# A fitted model's guesses

Calculations on MgRh4Gd4 (space group #137) with ML-DFT (r2SCAN) yield an estimated band gap of 0.00 eV.
Calculations on Fe2ZnUO6 (space group #87) with ML-r²SCAN+U yield an electron effective mass m* of 9.6 m_0.
Calculations on a-Zn0.53Ta0.27Ga0.17Sn0.03O1.52 with ML-DFT (r2SCAN) (remark: a learned potential made the glass) yield an ε(0) of 15.1.
With an ML model of a learned potential, we obtain for a-Si0.52Sc0.38Sr0.1O1.71 a dens. of 3.05 g/cm3.